According to ML-r²SCAN+rVV10, the La$_{2}$CI$_{2}$ (0001) surface (space group R$\bar{3}$m) has an ionization potential of 5.6 eV. At the ML-r²SCAN+rVV10 level, the BiSb$_{2}$S$_{5}$ (132) surface (space group Imm2) shows an ionization potential of 5.5 eV. According to ML-r²SCAN+rVV10, the K$_{4}$CuSi$_{2}$O$_{7}$ (100) surface (space group P$\bar{1}$) has an ionization potential of 3.6 eV. According to ML-r²SCAN+rVV10, the Lu$_{2}$Se$_{2}$S (01$\bar{1}$2) surface (space group R$\bar{3}$m) has an ionization potential of 5.9 eV.